README: all listed values are machine-learned estimates of what the stated method would give and should not be cited as calculations or measurements. Some random noise has been added.

The surrogate HSE06 functional places the neutral binding energy (referenced to the two isolated neutral defects, positive if pairing is favoured) for the nearest-neighbour pair of substitutional Ni on the Ge site and Ru at an interstitial site in SiGe (F-43m) at 1.5 eV.
Turning to C on the Si sublattice at the Si(111) face beneath a layer of CrGe (remark: an idealized interface), the surrogate r2SCAN interface segregation energy (lowest-energy interface site minus semiconductor bulk site) amounts to -0.3 eV.
The surrogate HSE06 functional places the defect binding energy (pair and separate parts all uncharged, positive means bound) for a defect pair in CeO2 with H occupying one O site next to one O atom in an interstitial position at 3.0 eV.
Next is a pair of adjacent defects in α-Al2O3 comprising substitutional Si on the O site and an extra Ta atom between lattice sites, where surrogate HSE06 puts the defect-pair binding energy (all species neutral, positive for attraction) at about 5.8 eV.
Estimated binding energy for the Ni_Si substitutional defect paired with a single Ni interstitial at nearest-neighbour distance in SiGe (remark: all defects neutral) (surrogate HSE06): 1.5 eV.
In this work, the binding energy (separated minus paired, all defects neutral) for In occupying one Si site and an extra H atom between lattice sites in adjacent positions in the SiGe, ordered as zinc blende (the real alloy is random) lattice at the surrogate HSE06 level is about 1.6 eV.
The surrogate HSE06 data give the defect-pair binding energy for the S interstitial directly beside Sr on the Ge sublattice in SiGe, ordered as zinc blende (the real alloy is random) (remark: all defects neutral) as 2.76 eV.
The neutral-pair binding energy that surrogate HSE06 assigns to Zr at an interstitial site in the first coordination shell of an extra O atom between lattice sites in Si is 0.24 eV.
The surrogate HSE06 association energy (energy released on pairing, with all species neutral) for a single F atom replacing Si and a vacancy left by a missing Si atom side by side in SiGe, ordered as zinc blende (the real alloy is random) is about 1.4 eV.
Density functional theory with surrogate r2SCAN+rVV10 puts the relaxed separation work for an overlayer of Ir(111) on rhombohedral MoB2-type MoB2(01-12) with an amount of F equivalent to 0.86 ML at the buried interface (remark: this method has passed no lab check, and failed one on pairs that react) at 0.6 J/m².
For a system consisting of an adsorbed Pd atom and an added Pd atom on top of the layer in adjacent positions in the monolayer WS2 lattice, the surrogate HSE06 pair stabilization energy (energy saved by combining two neutral defects into a neutral complex) is 1.53 eV.
Result for one Mo atom in an interstitial position in the interfacial region of Yb/SiGe(001) (remark: an idealized interface), surrogate r2SCAN level, segregation energy (final minus initial energy as the dopant leaves the semiconductor interior for the best interface site): about -2.87 eV.
According to surrogate HSE06, the pair binding strength (energy by which the neutral pair lies below its separate neutral constituents) for the first-neighbour pair formed by an interstitial B atom and a single Ti vacancy in rutile TiO2 equals 6.3 eV.
According to surrogate HSE06, the neutral-state binding energy for a vacancy on the N sublattice in cubic BN after capturing an interstitial Mo atom equals about 7.53 eV.
Evaluating the sequential binding energy (energy with which the preformed neutral cluster holds one further neutral interstitial) for a cluster of one Te substituted next to a vacancy in silicon with a single vanadium interstitial attached with surrogate HSE06 gives 3.2 eV.
Estimated neutral-state binding energy for an extra Mo atom between lattice sites as a nearest neighbour of the Zr_Ce substitutional defect in CeO2 (surrogate HSE06): 1.0 eV.
The surrogate r2SCAN functional places the interface segregation energy (lowest-energy interface site minus semiconductor bulk site) for one S atom in place of a host Si atom at the interface of amorphous Zr0.7La0.3O1.85 on Si(001) (remark: an idealized interface; a learned potential made the glass) at about -1.3 eV.
